Neural-network predictions for materials that may not exist:

ML-HSE06+SOC run on In0.5Ga0.5As/In0.0625Al0.9375Sb on GaSb(110) finished: estimated band gap of In0.0625Al0.9375Sb = 1.33 eV
ML-HSE06+SOC run on SiSn (Sn fraction 0.125)/SiGe (Ge fraction 0.84375) heterojunction on a (110) Si0.875Ge0.125 substrate finished: estimated band gap of Si0.15625Ge0.84375 = 0.506 eV
ML-HSE06+SOC run on In0.25Ga0.75As/In0.4375Ga0.5625As0.25P0.75 on InP(001) finished: estimated band gap of In0.4375Ga0.5625As0.25P0.75 = 1.17 eV
ML-HSE06+SOC run on ZnCdSe (Zn fraction 0.1875)/ZnCdTe (Zn fraction 0.75) heterojunction on a (001) ZnTe substrate finished: estimated band gap of Zn0.75Cd0.25Te = 1.74 eV